Crystal & Space group & System & Theory & ΔM_tot [Bohr magnetons] \\
\hline
Hf3AlN4 & Pm-3m & neutral N vacancy, N-rich & ML-DFT (r2SCAN) & 0.00 \\